These calculated values have been blurred a little, so none is exact

Q: What does approximate HSE06 give for Y occupying one Al site and Ge on the Al sublattice side by side in α-Al2O3?
A: The binding energy (positive if they attract) (Fermi level at mid-gap) is 0.37 eV.